interface between Au (001) and M′-fergusonite-type YTaO4 (−111) by ML-r2SCAN+rVV10 with HSE06 band edges => electron barrier 2.30 eV
Ti(0001) on BeAl2O4(101) (olivine structure) by ML-r2SCAN+rVV10 with HSE06 band edges => electron barrier 3.66 eV